Estimated by a model fitted to DFT

* alpha-Al2O3 [R-3c], S on O's site next to interstitial F: surrogate HSE06 (remark: shallow levels aren't counted) (5+/3+) thermodynamic transition level above the valence band edge 0.14 eV
* beta-gallium oxide, interstitial F next to Li incorporated on the Ga sublattice: ML-HSE06 (remark: shallow levels aren't counted) (0/-) thermodynamic transition level above the valence band edge 1.49 eV
* monoclinic zirconia [No. 14], W incorporated on the Zr sublattice next to Ti incorporated on the Zr sublattice: estimated HSE06 (remark: shallow levels aren't counted) (0/-) thermodynamic transition level above the valence band edge 3.8 eV